In place of calculations or measurements, all entries below give a machine-learned model's estimate of what the named method would yield. Some random noise has been added.

Applied to the PdSn$_4$/Si (110) interface with boron at a site normally held by Si (remark: an idealized interface), surrogate r2SCAN meta-GGA gives the segregation energy (minimum dopant energy over interface sites minus its energy within the semiconductor) as about -0.5 eV.
Result for an extra oxygen atom between lattice sites located at the Si (110)/Zn boundary (remark: an idealized interface), surrogate r2SCAN meta-GGA level, segregation energy (negative when the best interface site is more stable than a site inside the semiconductor): about -0.2 eV.
For the segregation energy (dopant energy at the best interface site minus that inside the semiconductor) of interstitial hafnium at an interface site in the Nb$_3$Ge/Si (111) stack (remark: an idealized interface), surrogate r2SCAN meta-GGA yields -3.0 eV.
For the Coᵢ-Alᵢ associate in monoclinic zirconia (No. 14), we find the surrogate HSE06 hybrid DFT E_b (neutral defects, positive means attraction) to be 0.0 eV.
For a system consisting of Cd (0001) on CoSi (110) with manganese at a coverage of 0.18 ML between them (remark: not checked against measurements), the surrogate r2SCAN meta-GGA work of separation is about 1.6 J/m2.
For the complex formed by an interstitial Ru atom and an Al substitutional (Ruᵢ–Al_{Si}) in Si, the E_bind (energy cost of separating the pair) for neutral pair from neutral constituents at the surrogate HSE06 hybrid DFT level of theory is about 1.68 eV.
The binding energy (neutral defects, positive means attraction) obtained with surrogate HSE06 hybrid DFT for a defect pair of a Nb interstitial defect and a W interstitial defect in zinc-blende Si$_{0.5}$Ge$_{0.5}$ (alloy in an ordered configuration) is 1.32 eV.
With exchange and correlation described by surrogate r2SCAN meta-GGA, the segregation energy for the bismuth-on-Ge substitution at the Er$_3$Si$_5$ (AlB2 type with ordered vacancies)/Ge (001) interface (remark: an idealized interface) is -1.4 eV.
As for the TaNi$_2$ (relaxed from COD 1522278)/Si (111) interface with one tantalum atom in an interstitial position (remark: an idealized interface), the segregation energy (energy change on moving the dopant from inside the semiconductor to its most stable interface site) with surrogate r2SCAN meta-GGA comes out at -2.3 eV.
Estimated binding energy Eb (neutral pair from neutral constituents, energy cost of separating the pair) for S_Si–Re_Si in zinc-blende Si0.5Ge0.5 (F-43m, #216, ordered arrangement of the alloy atoms) (surrogate HSE06 hybrid DFT): 1.9 eV.
Modelling the (Mn_i–Hf_Ga) defect complex in monoclinic Ga2O3 with surrogate HSE06 hybrid DFT, one finds that the pairing energy for neutral defects (energy released on pairing) is about 0.1 eV.
In this work, the dopant segregation energy for one chromium atom in an interstitial position at the buried interface of YZn$_3$ (relaxed from COD 2106397)-covered Si (110) (remark: an idealized interface) at the surrogate r2SCAN meta-GGA level is -1.44 eV.
In surrogate r2SCAN+rVV10, the relaxed film-substrate work of separation associated with an interface holding an amount of boron equivalent to 0.33 ML between In (101) and TiSi-terminated Ti$_5$Si$_3$ (10-11) (remark: this method has passed no lab check, and failed one on pairs that react) is about 1.89 J/m2.
At the surrogate r2SCAN meta-GGA level, the segregation energy for one tungsten atom in an interstitial position at the Sc (hcp)/Si (001) interface (remark: an idealized interface) is -2.52 eV.
The surrogate HSE06 hybrid DFT value of the cluster binding energy (isolated neutral vacancy and dopants minus the neutral cluster) for the InSe3V cluster in diamond cubic Si (Fd-3m) is 9.40 eV.
Density functional theory with surrogate HSE06 hybrid DFT puts the association energy (energy released on pairing) for neutral pair from neutral constituents for Sr-site Mg adjacent to S in an interstitial position in tetragonal SrTiO3 at 2.1 eV.
